Learned estimates of DFT results for known or invented materials:

ML-HSE06 hybrid DFT predicts that hexagonal Zn₂MgRa₃Te₃O₃ [P6₃mc] has a high-frequency dielectric constant of 5.30.
ML-r²SCAN+rVV10 with HSE06 band edges predicts that Li on Hg's site in HgZn2Se3 [Cc] (remark: further charges may be stable) has a charge-state transition level (1−/0) referenced to the VBM of 0.01 eV.
ML-r²SCAN+rVV10 with HSE06 band edges gives the KrF₂(101)/AlSb(110) interface a valence band discontinuity ΔEv (positive if higher in KrF₂) of -2.69 eV.
ML-r2SCAN meta-GGA gives orthorhombic Pt₄SnTa [Cmmm] an E_f of -0.55 eV atom⁻¹.
ML-r2SCAN meta-GGA predicts that hexagonal Ir₂Be₃CoV₃ [P6̄2m] has a resistivity ρ at 300 K of 48 μΩ-cm.
ML-r2SCAN meta-GGA gives the hexagonal SrYO₄B (303̄2) surface [P6̄2m] a surface energy per unit area of 0.93 J/m^2.
ML-r²SCAN+U predicts that monoclinic PdBaGd₂O₆ [C2/m] has an E_f of -2.69 eV atom⁻¹.
ML-r2SCAN meta-GGA gives tetragonal Pt₄Pd₃Co [I4/mmm] an E_f of -0.07 eV atom⁻¹.
ML-r²SCAN+U predicts that ZnCrSiO5 [P21] has an average linear thermal expansivity at room temperature of 5.0 ppm/K.
ML-r²SCAN+rVV10 gives monoclinic Ca₈NiGe₆Ru₃ [C2/m] an elastic shear modulus of 32.7 GPa.
ML-r2SCAN meta-GGA predicts that monoclinic Ga₂S₂O₃·H₂O [C2/m] has a total (electronic + ionic) dielectric constant of 7.6.
ML-r²SCAN+U predicts that the rhombohedral ordered Ba₀.₂₅Sr₀.₇₅O (011̄2) surface [R3̄] has an ionization potential of 3.43 eV.